Machine-learning estimates, not calculations

{"compound": "hexagonal Al₅C₃N (0001) covered by B2 YAg (111)", "method": "ML-r2SCAN+rVV10", "remark": "this method failed a lab check: work of separation", "separation work [J m-2]": 1.4}
{"compound": "cubic antiperovskite Ca₃PN (100) covered by tetragonal PtS (110)", "method": "ML-r2SCAN+rVV10", "separation work [J m-2]": 1.8}
{"compound": "tetragonal CuInSe₂ (110) covered by tetragonal Ta₃B₂ (111)", "method": "ML-r2SCAN+rVV10", "remark": "this method failed a lab check: work of separation", "separation work [J m-2]": 2.5}
{"compound": "tetragonal Ca₄As₂O (101) covered by α-Mg₃Sb₂ (01-11)", "method": "ML-r2SCAN+rVV10", "separation work [J m-2]": 1.1}
{"compound": "cubic KCl (100) covered by rutile IrO₂ (100)", "method": "ML-r2SCAN+rVV10", "remark": "this method failed a lab check: work of separation", "separation work [J m-2]": 0.5}
{"compound": "β′-TaRu (101) covered by orthorhombic PtSi (101)", "method": "ML-r2SCAN+rVV10", "separation work [J m-2]": 3.7}
{"compound": "trigonal Sc₂C (10-10) covered by cubic ZrN (100)", "method": "ML-r2SCAN+rVV10", "separation work [J m-2]": 2.8}
{"compound": "hexagonal Co (0001) covered by fcc Ag (100)", "method": "ML-r2SCAN+rVV10", "separation work [J m-2]": 2.7}
{"compound": "rhombohedral YOF (0001) covered by scheelite-type CaZnF₄ (112)", "method": "ML-r2SCAN+rVV10", "separation work [J m-2]": 1.2}
{"compound": "Fddd RuAl2(001) on Pnma SnSe(100)", "method": "ML-r2SCAN+rVV10", "separation work [J m-2]": 1.2}
{"compound": "tetragonal ZrO₂ (001) covered by B2 YAg (100)", "method": "ML-r2SCAN+rVV10", "remark": "this method failed a lab check: work of separation", "separation work [J m-2]": 2.8}
{"compound": "cubic LaRu₂ (111) covered by MAX-phase V₂GaC (0001)", "method": "ML-r2SCAN+rVV10", "separation work [J m-2]": 3}
{"compound": "HfO₂ (011) [Pbca] covered by hexagonal ZnO (11-20)", "method": "ML-r2SCAN+rVV10", "separation work [J m-2]": 1.6}
{"compound": "zircon-type CaCrO₄ (110) covered by rhombohedral CuInO₂ (01-12)", "method": "ML-r2SCAN+rVV10", "separation work [J m-2]": 0.8}
{"compound": "K (110) on rutile-structured SnO₂ (101)", "method": "ML-r2SCAN+rVV10", "remark": "this method failed a lab check: a work of adhesion's change between two substrates", "ideal work of separation (W_sep) [J m-2]": 1.8}
{"compound": "P63/mmc Ti(0001) on Pm-3m TmIn3(111)", "method": "ML-r2SCAN+rVV10", "separation work [J m-2]": 2.9}